Estimates, from a fitted model

# ML-estimated lattice thermal conductivity [W/(m K)]; ML-estimated highest phonon frequency [cm⁻¹]; ML-estimated Debye temperature Θ_D [K]; ML-estimated modulus of compression [GPa]; ML-estimated Young's modulus [GPa]
SiTi(NiP)2, 7.2, 485, 497, 170, 225
AgIn0.5Al0.5Te2, 1.1, 305, 171, 39, 42.6
Ag0.66Cu0.34InTe2, 1.6, 177, 170, 37, 43.1
AuAs2Tb, 2.6, 195, 225, 90, 99
Ba0.47Eu0.47Fe4Sb12.07, 1.6, 250, 282, 90, 121
Sb2TeI, 0.76, 169, 150, 32, 32.9
Y3Zn2B3Te2O17, 2.5, 1155, 501, 150, 172
MgSnAs2, 9, 300, 265, 54, 60
LuPdGe, 3.3, 226, 263, 120, 144
NbSnOs2 (Fm-3m, cubic), 6.9, 224, 295, 260, 266
SrMg2Bi2, 4.0, 223, 225, 36, 59
BaAl2P2, 5.6, 450, 363, 55, 91
Eu2MnAs2, 2.1, 211, 229, 46, 74
Sr0.0081Ta0.8019CoSb, 2.9, 283, 328, 150, 190
BaCoGa4, 2.9, 250, 278, 60, 91
ZrCo0.67Ir0.33Sb, 10, 246, 349, 140, 197